Machine-learning estimates, not calculations

2H-WSe2, Ti on the W sublattice in the first coordination shell of Ca occupying one W site by estimated HSE06 → complex binding energy with E_F at mid-gap 0.2 eV